Surrogate-model predictions

Pb(100) covered by Ti4O5(101) was studied in estimated r2SCAN+rVV10, where its ideal work of separation equals 1.77 J/m^2.

Within estimated r2SCAN+rVV10, PtSi(100) covered by Ta2GaC(0001) is found to have an ideal work of separation of 4.36 J/m^2.

Within estimated r2SCAN+rVV10, VN(100) covered by HoRh(100) is found to have an ideal work of separation of 2.8 J/m^2.

TaB2(10-11) covered by Ti5Si3(10-10) was studied in estimated r2SCAN+rVV10, where its ideal work of separation equals 4.1 J/m^2.

Zr2Ni(101) covered by MnIr(112) was studied in estimated r2SCAN+rVV10, where its ideal work of separation equals 4.35 J/m^2.

Within estimated r2SCAN+rVV10, InGaP2(100) [zincblende (110)] covered by ZnAl2S4(110) is found to have an ideal work of separation of 0.66 J/m^2.

Within estimated r2SCAN+rVV10, I4/mcm CoSn2(110) on Fm-3m SrSe(100) (remark: this method failed a lab check: work of separation) is found to have an ideal work of separation of 0.69 J/m^2.

Within estimated r2SCAN+rVV10, AlSb(110) covered by NdMg2(111) (remark: this method failed a lab check: work of separation) is found to have an ideal work of separation of 1.69 J/m^2.

Pnma Ni2Si(101) on Fm-3m Pt(100) was studied in estimated r2SCAN+rVV10, where its ideal work of separation equals 4.53 J/m^2.

Fm-3m Ir(100) on I4/mmm Pt2Si(100) was studied in estimated r2SCAN+rVV10, where its ideal work of separation equals 4.31 J/m^2.

Within estimated r2SCAN+rVV10, P63/mmc Dy(10-10) on Pm-3m TiRe(100) is found to have an ideal work of separation of 3.84 J/m^2.

Fm-3m Ni(100) on Pca21 HfO2(100) was studied in estimated r2SCAN+rVV10 (remark: this method failed a lab check: work of separation), where its ideal work of separation equals 1.92 J/m^2.